Surrogate-model predictions

Formula	Symmetry	Case	Functional	Remark	Result
bixbyite In₂O₃	-	scandium-on-indium substitution next to an arsenic-on-oxygen substitution	surrogate hybrid DFT (HSE06)	shallow levels aren't counted	transition level above valence band (0/-1) 2.16 eV
diamond cubic Si	Fd-3m	Ag on Si's site next to Ga on Si's site	ML-estimated hybrid DFT (HSE06)	shallow levels aren't counted	transition level above valence band (+1/0) 0.12 eV
4H-SiC	P6₃mc, No. 186	sulfur-on-carbon substitution next to a chlorine-on-carbon substitution	estimated hybrid DFT (HSE06)	shallow levels aren't counted	transition level above valence band (+4/+3) 1.08 eV
wurtzite ZnO	P63mc	Cd on Zn's site next to Na on Zn's site	ML-predicted hybrid DFT (HSE06)	shallow levels aren't counted	transition level above valence band (0/-1) 0.88 eV
α-quartz SiO2	P3221	As on Si's site next to interstitial Cu	surrogate hybrid DFT (HSE06)	shallow levels aren't counted	transition level above valence band (+3/+2) 0.39 eV
wurtzite AlN	P6₃mc, No. 186	vacant nitrogen site next to an iodine-on-nitrogen substitution	estimated hybrid DFT (HSE06)	shallow levels aren't counted	transition level above valence band (-1/-2) 5.47 eV
h-BN	P6₃/mmc, No. 194	interstitial hydrogen atom next to an arsenic-on-boron substitution	ML-predicted hybrid DFT (HSE06)	shallow levels aren't counted	transition level above valence band (+3/+1) 0.13 eV
β-Ga₂O₃	C2/m, No. 12	molybdenum-on-gallium substitution next to a calcium-on-gallium substitution	ML-predicted hybrid DFT (HSE06)	shallow levels aren't counted	transition level above valence band (0/-1) 3.61 eV
baddeleyite-type HfO₂	-	interstitial nitrogen atom next to a vacant hafnium site	ML-hybrid DFT (HSE06)	shallow levels aren't counted	transition level above valence band (-1/-2) 2.12 eV
wurtzite GaN	-	sodium-on-gallium substitution next to a cadmium-on-gallium substitution	ML-hybrid DFT (HSE06)	shallow levels aren't counted	transition level above valence band (-1/-2) 1.05 eV
sapphire (Al₂O₃)	-	interstitial nickel atom next to a fluorine-on-oxygen substitution	surrogate hybrid DFT (HSE06)	shallow levels aren't counted	transition level above valence band (+3/+2) 2.33 eV
α-quartz GeO₂	P3₁21, No. 152	zinc-on-germanium substitution next to a phosphorus-on-oxygen substitution	ML-hybrid DFT (HSE06)	shallow levels aren't counted	transition level above valence band (+3/+2) 2.02 eV